Estimated by a model fitted to DFT

1. 4H-carborundum, complex formed by a Sc substitutional on Si and an interstitial N atom: surrogate HSE06 (remark: shallow levels aren't counted) trap level Et − Ev (2+/+) 0.12 eV
2. β-Ga2O3 (C2/m), As on O's site next to interstitial H: ML-estimated HSE06 (remark: shallow levels aren't counted) trap level Et − Ev (2+/0) 2.02 eV